ML-r2SCAN+rVV10 predicts that Ca3OSi in I41/a has a formation energy of -1.6 eV per atom.
ML-r2SCAN+rVV10 with HSE06 band edges predicts that an Au(110)/AlN(11-20) Schottky contact (remark: this method failed a lab check) has an electron barrier of 3.2 eV.